Machine-learning estimates, not calculations

Task: estimate the ML-hybrid DFT (HSE06) result for C on the Si site adjacent to Se replacing C in 4H-SiC.
Answer: pair binding energy (EF at midgap, > 0 is attractive) 1.04 eV

Q: What does ML-predicted hybrid DFT (HSE06) give for Hf replacing Cu adjacent to a Be interstitial defect in Cu2O in Pn-3m?
A: The pair binding energy (neutral defects, > 0 is attractive) is 0.17 eV.